Formula	Symmetry	Theory	Result
hexagonal CrFeCo4Ge8	No. 194	ML-r²SCAN+U	interband ε2 (1 eV) 27
orthorhombic Mg2(SeO3)Br2	No. 62	ML-r²SCAN shifted to the HSE06 gap	direct absorption at 589 nm 0 per μm